Estimates, from a fitted model

In ScGeSe3 the ML-estimated total thermal conductivity is 2.44 W/m·K at room temperature.
In AlIn2SbP2 the ML-estimated total thermal conductivity is 4.89 W/m·K at room temperature.
In Rb2NaI3 the ML-estimated total thermal conductivity is 0.85 W/m·K at room temperature.
In BiN6S8Cl5 the ML-estimated total thermal conductivity is 0.97 W/m·K at room temperature.